Machine-learning estimates, not calculations

Cmcm NiB(010) on P63/mmc Ta2AlC(0001)
functional: surrogate r2SCAN+rVV10
work of interfacial separation: 4.9 J/m²

YN(100) (Fm-3m) covered by Co(100) (Fm-3m)
functional: surrogate r2SCAN+rVV10
remark: this method failed a lab check: work of separation
work of interfacial separation: 1.43 J/m²

LaCuOSe(102) (P4/nmm) covered by BiOBr(001) (P4/nmm)
functional: surrogate r2SCAN+rVV10
work of interfacial separation: 0.54 J/m²

Cu3Au(111) (Pm-3m) covered by VH2(111) (Fm-3m)
functional: surrogate r2SCAN+rVV10
work of interfacial separation: 2.25 J/m²

Ba5Ta4O15(0001) (P-3m1) covered by WC(10-10) (P-6m2)
functional: surrogate r2SCAN+rVV10
remark: this method failed a lab check: work of separation
work of interfacial separation: 0.63 J/m²

P63/mmc Ru(0001) on R-3m NaHoS2(0001)
functional: surrogate r2SCAN+rVV10
remark: this method failed a lab check: work of separation
work of interfacial separation: 0.53 J/m²

Fm-3m Pt(111) on P213 ZrOS(100)
functional: surrogate r2SCAN+rVV10
remark: this method failed a lab check: work of separation
work of interfacial separation: 2.04 J/m²

CaAgAs(10-10) (P-62m) covered by Bi2Te2S(0001) (R-3m)
functional: surrogate r2SCAN+rVV10
work of interfacial separation: 0.73 J/m²